ML estimates for possibly hypothetical materials (not simulated directly):

Y2Te3 in P-31c was studied in ML-r2SCAN and r2SCAN+rVV10, where its Δn equals 0.05.

ZnSn7GeTe2O20 in I41/amd was studied in ML-HSE06, where its Δn equals 0.04.

Bi4OS5 in C2/m was studied in ML-r2SCAN and r2SCAN+rVV10, where its Δn equals 0.83.

Within ML-HSE06, NH4Mo3O7 in P-1 is found to have a Δn of 0.40.

Within ML-HSE06, Ga5As4P in I-4 is found to have a Δn of 0.00.

Ag3YSi2O7 in P3 was studied in ML-HSE06, where its Δn equals 0.02.

ZnSiAs2 in I-42d was studied in ML-HSE06, where its Δn equals 0.02.

Within ML-r2SCAN+U and HSE06, WCr8Lu7O27 in P1 is found to have a Δn of 0.15.

Within ML-r2SCAN, Rb2NdNb2O7Cl in C2 is found to have a Δn of 0.09.

Within ML-HSE06, BaYZnTaO6 in P1 is found to have a Δn of 0.04.

Within ML-r2SCAN, Ta32ZnSr7O88 in P312 is found to have a Δn of 0.10.

GeB2F8 in C2/m was studied in ML-r2SCAN, where its Δn equals 0.05.

Within ML-HSE06, Mg2ZnO4 in I41/amd is found to have a Δn of 0.08.

Within ML-r2SCAN, of the electrons alone, at long wavelengths, BaLu2Te4 in Pnma is found to have a Δn of 0.09.

InSbSe in Pnma was studied in ML-r2SCAN, of the electrons alone, at long wavelengths, where its Δn equals 0.46.

Zn3Mn9O16 in P-4m2 was studied in ML-r2SCAN+U and HSE06, where its Δn equals 0.19.

SiCs in F-43m was studied in ML-HSE06, where its Δn equals 0.00.

Within ML-HSE06, MgZnIn2Te6As2 in Cmcm is found to have a Δn of 0.44.

CoSiNb2O8 in C2/m was studied in ML-HSE06, on the structure from r2SCAN+U, of the electrons alone, at long wavelengths, where its Δn equals 0.15.

Within ML-r2SCAN, Ti4SrSb2O12 in I4/m is found to have a Δn of 0.09.

Within ML-HSE06, PuOF3 in Cmcm is found to have a Δn of 0.26.

Ca2Zn2CN4 in R-3m was studied in ML-HSE06, of the electrons alone, at long wavelengths, where its Δn equals 0.30.

Within ML-r2SCAN, AlLiGe in F-43m is found to have a Δn of 0.00.

Within ML-r2SCAN, YLaO4 in Pc is found to have a Δn of 0.10.

Within ML-HSE06, Ni3Mn3Li8O15 in I41/a is found to have a Δn of 0.23.

ZnMg2O3 in Cmc21 was studied in ML-r2SCAN, where its Δn equals 0.02.

PaCrO4 in Cmcm was studied in ML-HSE06, where its Δn equals 0.14.

Within ML-r2SCAN+U and HSE06, CdSeO4 in Pnma is found to have a Δn of 0.03.

Within ML-HSE06, CoMn2MgLi2Br10 in P2/m is found to have a Δn of 0.06.

SnC in R3m was studied in ML-HSE06, where its Δn equals 0.04.

CoFe2P6Se12 in Pnma was studied in ML-r2SCAN and HSE06, where its Δn equals 0.48.

Ag3Cr8Li7P9H7O43 in P-1 was studied in ML-r2SCAN+U and HSE06, where its Δn equals 0.04.